A fitted model's guesses for possibly hypothetical materials (not calculations).

compound	symmetry	theory	refractive index (RI)
DyCoSbO4	Pnma	ML-HSE06	2.10
GdPuBr6	C2	ML-r2SCAN and r2SCAN+rVV10	1.87
FeIn(BO3)2	R-3	ML-r2SCAN+U and HSE06	1.94
CaZn3SnGe3S8	P2_1/c	ML-r²SCAN	2.71
Ba3Ca4Te4S3	P-1	ML-HSE06	2.26
Fe2WO6	P321	ML-r2SCAN, of the electrons alone, at long wavelengths	2.68
Li5TaO5	C2/c	ML-r²SCAN	1.78
ZrBO2N5	P2_1/c	ML-HSE06	2.08